Surrogate-model predictions

Within ML-estimated r²SCAN+rVV10, a film of fcc Rh(110) on monoclinic Sc$_{2}$Si$_{2}$O$_{7}$(110) (remark: this method failed a lab check: work of separation) is found to have a work of separation W$_{sep}$ of 1.29 J/m².